Machine-learning estimates, not calculations

Task: estimate the ML-estimated r2SCAN+rVV10 result for tetragonal SrMoO$_4$ (101) covered by tetragonal CaMoO$_4$ (101).
Answer: work of separation 1.2 J/m²

Q: What does ML-estimated r2SCAN+rVV10 give for cubic SrCl$_2$ (111) covered by hexagonal YCu$_5$ (0001) (remark: this method failed a lab check: work of separation)?
A: The work of separation is 0.78 J/m².

Task: estimate the ML-estimated r2SCAN+rVV10 result for orthorhombic LaGaO$_3$ (001) covered by cubic ThO$_2$ (110).
Answer: work of separation 1.46 J/m²

Task: estimate the ML-estimated r2SCAN+rVV10 result for hexagonal Tm (10$\bar{1}$0) covered by hexagonal Er (10$\bar{1}$0).
Answer: work of separation 2.48 J/m²

Task: estimate the ML-estimated r2SCAN+rVV10 result for orthorhombic SrZrO$_3$ (001) covered by tetragonal AgGaS$_2$ (101).
Answer: work of separation 1.2 J/m²

Q: What does ML-estimated r2SCAN+rVV10 give for cubic Nb (100) covered by cubic Ag (110)?
A: The work of separation is 3.09 J/m².

Q: What does ML-estimated r2SCAN+rVV10 give for rhombohedral RbSmS$_2$ (10$\bar{1}$1) covered by orthorhombic Pd$_3$Te$_2$ (010) (remark: this method failed a lab check: work of separation)?
A: The work of separation is 0.69 J/m².

Task: estimate the ML-estimated r2SCAN+rVV10 result for orthorhombic RuB$_2$ (110) covered by cubic Ag (100).
Answer: work of separation 2.54 J/m²

Q: What does ML-estimated r2SCAN+rVV10 give for cubic ZnTe (110) covered by orthorhombic Sc$_2$Te$_3$ (001)?
A: The work of separation is 0.79 J/m².

Task: estimate the ML-estimated r2SCAN+rVV10 result for trigonal MgBr$_2$ (0001) covered by hexagonal ZrTe (11$\bar{2}$0) (remark: this method failed a lab check: work of separation).
Answer: work of separation 0.24 J/m²

Q: What does ML-estimated r2SCAN+rVV10 give for rhombohedral KNO$_3$ (11$\bar{2}$0) covered by tetragonal NbP (101) (remark: this method failed a lab check: work of separation)?
A: The work of separation is 0.96 J/m².

Task: estimate the ML-estimated r2SCAN+rVV10 result for cubic Cr (100) covered by hexagonal Be (0001).
Answer: work of separation 3.25 J/m²

Task: estimate the ML-estimated r2SCAN+rVV10 result for cubic KF (100) covered by cubic HfC (100) (remark: this method failed a lab check: work of separation).
Answer: work of separation 0.38 J/m²

Task: estimate the ML-estimated r2SCAN+rVV10 result for R-3 Mo3Te4(11-20) on P63/mmc Zr(0001).
Answer: work of separation 2.18 J/m²

Q: What does ML-estimated r2SCAN+rVV10 give for monoclinic NbTe$_2$ (10$\bar{1}$) covered by hexagonal Mn$_5$Ge$_3$ (10$\bar{1}$0)?
A: The work of separation is 0.89 J/m².

Q: What does ML-estimated r2SCAN+rVV10 give for cubic Co (111) covered by hexagonal YGa$_2$ (10$\bar{1}$1)?
A: The work of separation is 3.17 J/m².

Task: estimate the ML-estimated r2SCAN+rVV10 result for trigonal ZrSe$_2$ (0001) covered by monoclinic Ta$_2$O$_5$ (100).
Answer: work of separation 0.28 J/m²

Q: What does ML-estimated r2SCAN+rVV10 give for tetragonal BaCu$_2$O$_2$ (001) covered by orthorhombic SrZrO$_3$ (010)?
A: The work of separation is 2.45 J/m².

Task: estimate the ML-estimated r2SCAN+rVV10 result for trigonal CaIr$_2$P$_2$ (10$\bar{1}$0) covered by tetragonal CuMnAs (100) (remark: this method failed a lab check: work of separation).
Answer: work of separation 1.93 J/m²

Task: estimate the ML-estimated r2SCAN+rVV10 result for Fm-3m CoSi2(110) on I4/mcm Ir3Si(101).
Answer: work of separation 4.49 J/m²

Q: What does ML-estimated r2SCAN+rVV10 give for cubic HfO$_2$ (110) covered by cubic Nb$_3$Au (110) (remark: this method failed a lab check: work of separation)?
A: The work of separation is 2.82 J/m².

Q: What does ML-estimated r2SCAN+rVV10 give for hexagonal Ti$_2$AlN (0001) covered by cubic LaCd (100)?
A: The work of separation is 2.77 J/m².

Task: estimate the ML-estimated r2SCAN+rVV10 result for P63/mmc Zn(0001) on R-3m RbTmO2(10-11) (remark: this method failed a lab check: work of separation).
Answer: work of separation 0.42 J/m²

Task: estimate the ML-estimated r2SCAN+rVV10 result for the Co (0001)–CoSi (001) (FeSi type) interface (remark: this method has passed no lab check, and failed one on pairs that react).
Answer: work of separation 3.99 J/m²

Q: What does ML-estimated r2SCAN+rVV10 give for trigonal AgScSe$_2$ (0001) covered by InSe (0001) [P$\bar{6}$m2]?
A: The work of separation is 0.6 J/m².

Task: estimate the ML-estimated r2SCAN+rVV10 result for tetragonal CuInSe$_2$ (110) covered by tetragonal CdGeAs$_2$ (110).
Answer: work of separation 1.16 J/m²

Task: estimate the ML-estimated r2SCAN+rVV10 result for rhombohedral CuGaO$_2$ (11$\bar{2}$0) covered by cubic Cr (100) (remark: this method failed a lab check: work of separation).
Answer: work of separation 2.22 J/m²

Task: estimate the ML-estimated r2SCAN+rVV10 result for Cmcm Hf3AlN(001) on Fm-3m SrCl2(111) (remark: this method failed a lab check: work of separation).
Answer: work of separation 0.58 J/m²

Task: estimate the ML-estimated r2SCAN+rVV10 result for I41/amd ThSiO4(110) on Pmn21 Cu2MgSiSe4(110).
Answer: work of separation 0.83 J/m²

Q: What does ML-estimated r2SCAN+rVV10 give for hexagonal Er (10$\bar{1}$1) covered by cubic TmIn$_3$ (110)?
A: The work of separation is 2.54 J/m².

Task: estimate the ML-estimated r2SCAN+rVV10 result for the Pd (111)–LiCl (110) (rock salt type) interface (remark: this method failed a lab check: a work of adhesion's change between two substrates).
Answer: work of separation 0.74 J/m²

Q: What does ML-estimated r2SCAN+rVV10 give for tetragonal TaAs (001) covered by cubic LuPd (110)?
A: The work of separation is 3.32 J/m².